Output of a DFT surrogate for real and hypothetical materials (not first-principles results).

[ML-r²SCAN] Ni₂ZnCu₂ (P4/mbm, #127): permittivity at 633 nm (ε1) = -7.2